{"formula": "Cu(Mg) alloy at 600 K", "xc": "ML-r2SCAN", "free energy of solute segregation to grain boundaries [eV]": -0.5}
{"formula": "B in Ni at 600 K", "xc": "ML-r2SCAN", "free energy of solute segregation to grain boundaries [eV]": -1.6}